Crystal & Symmetry & Method & Theoretical density [g/cm³] \\
\hline
In9 K1 Li3 & C2/m, No. 12 & ML-r2SCAN & 5.6 \\
Ga1 S2 Sc6 Se3 & C2/m, No. 12 & ML-r2SCAN & 4.5 \\